1. As2GaSe2 (C2/m, monoclinic), at a temperature of 300 K: ML-r2SCAN+rVV10 lattice thermal conductivity κ_pure of isotopically pure material 4.4 W/mK
2. Zn2MnTe3 (Imm2, orthorhombic): ML-r2SCAN+rVV10 mean κ_lat at 300 K with no phonon–isotope scattering (r2SCAN phonon BTE) 12.2 W/mK
3. Co2As2TeSe (P21, monoclinic): ML-r2SCAN+rVV10 mean κ_lat at 300 K with no phonon–isotope scattering (r2SCAN phonon BTE) 16.8 W/mK
4. Mg2(SbO4)F (C2/c), at 300 K: ML-r²SCAN lattice thermal conductivity κ_pure of isotopically pure material 10.7 W/mK
5. AcHBr2 (P63/mmc), at 300 K: ML-r2SCAN+rVV10 lattice thermal conductivity κ_pure of isotopically pure material 5.3 W/mK
6. Sn7NiTi7Ta7Sc2O47 (P-31c, trigonal), at a temperature of 300 K: ML-r2SCAN+U lattice thermal conductivity κ_pure of isotopically pure material 3.3 W/mK
7. Ni3Ca2O8 (C2/m, monoclinic), at a temperature of 300 K: ML-r2SCAN+U lattice thermal conductivity κ_pure of isotopically pure material 20.6 W/mK
8. BiSc2Na9Sb4Se15 (P-1, triclinic), temperature: 300: ML-r2SCAN+rVV10 mean κ_lat at 300 K with no phonon–isotope scattering (r2SCAN phonon BTE) 0.94 W/mK
9. NbTa2La2Ba3SbO16 (C2/c, monoclinic): ML-r²SCAN mean κ_lat at 300 K with no phonon–isotope scattering (r2SCAN phonon BTE) 1.97 W/mK
10. SnAl5Sb3Te (P4bm, tetragonal): ML-r2SCAN+rVV10 mean κ_lat at 300 K with no phonon–isotope scattering (r2SCAN phonon BTE) 20.5 W/mK
11. Al4SiO8 (C2, monoclinic): ML-r²SCAN mean κ_lat at 300 K with no phonon–isotope scattering (r2SCAN phonon BTE) 26.0 W/mK
12. Li12Cr3Ga3Ni2F34 (C2/c), at 300 K: ML-r2SCAN+U lattice thermal conductivity κ_pure of isotopically pure material 2.51 W/mK
13. LuAsS4 (C2/m), at 300 K: ML-r2SCAN+rVV10 lattice thermal conductivity κ_pure of isotopically pure material 2.66 W/mK
14. Ag3K3Sb2 (R-3m, rhombohedral), at a temperature of 300 K: ML-r2SCAN+rVV10 lattice thermal conductivity κ_pure of isotopically pure material 0.76 W/mK
15. Li2IBr·2H2O (Pmm2), temperature: 300: ML-r²SCAN mean κ_lat at 300 K with no phonon–isotope scattering (r2SCAN phonon BTE) 1.69 W/mK
16. Sr2GeBiAs (P21/m, monoclinic), at a temperature of 300 K: ML-r2SCAN+rVV10 lattice thermal conductivity κ_pure of isotopically pure material 1.29 W/mK